According to ML-r²SCANh, filled skutterudite ThFe4P12 (remark: without LO-TO splitting) has a highest optical phonon frequency at Γ of 454 cm-1.

According to ML-r²SCAN+rVV10 with HSE06 band edges, P-6m2 NbN(10-11) on Fm-3m MgS(100) (remark: this method failed a lab check) has a barrier height Φ_Bn of 0.7 eV.